A fitted model's guesses for known or invented materials (not simulated directly):

Formula	System	Functional	Remark	ε(+1/0) − Ev [eV]
triclinic W2La2O9	Cl-for-O substitution	ML-HSE06	further charges may be stable	3.7